Machine-learning estimates for real and hypothetical materials (not calculations).

ML-DFT-r2SCAN run on HgCu2O2 in C2/c, no. 15 finished: clamped-ion dielectric permittivity ε(∞) = 7.50
ML-PBE0 run on NaScTi2O6 in R3 finished: clamped-ion dielectric permittivity ε(∞) = 4.33
ML-DFT-HSE06 run on SrCoF4 in Ama2, no. 40 finished: clamped-ion dielectric permittivity ε(∞) = 2.22
ML-DFT-r2SCAN run on Na2CeSb2 in Cmcm, no. 63 finished: clamped-ion dielectric permittivity ε(∞) = 14.5